Machine-learning estimates, not calculations

copper oxide Cu₂O [Pn3̄m], Ba(Cu)–N(O) complex by ML-hybrid DFT (HSE06) → binding energy E_b ((Ba(Cu)–N(O))⁰ formed from Ba(Cu)⁺¹ + N(O)⁻¹, isolated defects minus complex) 0.56 eV
gallium arsenide GaAs, O(As)–P(Ga) complex by ML-estimated hybrid DFT (HSE06) → binding energy E_b ((O(As)–P(Ga))⁻¹ formed from O(As)⁻¹ + P(Ga)⁰, isolated defects minus complex) 1.31 eV
zircon-type ZrSiO₄, Al(Si)–Sr(Si) complex by ML-predicted hybrid DFT (HSE06) (remark: shallow levels aren't counted) → (−2/−3) charge transition level above the VBM 2.7 eV
α-quartz SiO₂, pair made of Si-site Ga and a vanadium interstitial by ML-estimated hybrid DFT (HSE06) (remark: shallow levels aren't counted) → (+1/0) charge transition level above the VBM 4.49 eV